Estimates, from a fitted model

For each compound: ML-estimated band gap E_g [electron volts]; ML-estimated tensile modulus [GPa]; ML-estimated volume per atom [Å³]
Al$_{0.1}$Ga$_{0.9}$N | 3.55 276 11.42
Ca$_{0.44}$Cd$_{0.56}$O | 3.33 149 13.33
Ca2 Mo1 O7 S1 | 4.21 70 13.74
AgIn$_{0.34}$Ga$_{0.66}$Te$_2$ | 1.17 44.2 30.8
Cs$_2$AgBi$_{0.4}$Sb$_{0.6}$Cl$_6$ | 2.67 24.6 31.4
Cs3Bi0.5Sb1.5Br9 | 2.42 18.3 38.2
In3 Te6 Y1 | 0.85 36.9 33.7
AlAs$_{0.46}$Sb$_{0.54}$ | 1.67 88 25.8